ML estimates for real and hypothetical materials

We ran ML-HSE06 on Gd(SO3)F (P21/m) and found that its estimated band gap is 6.03 eV.

When BeCaKCl5 (#15) is calculated with ML-HSE06, the estimated band gap is 6.96 eV.

We ran ML-HSE06 on C4H4IN3 (#64) and found that its estimated band gap is 3.64 eV.

When In8ZnMg3Li8Te15S5 (#67) is calculated with ML-HSE06, the estimated band gap is 2.10 eV.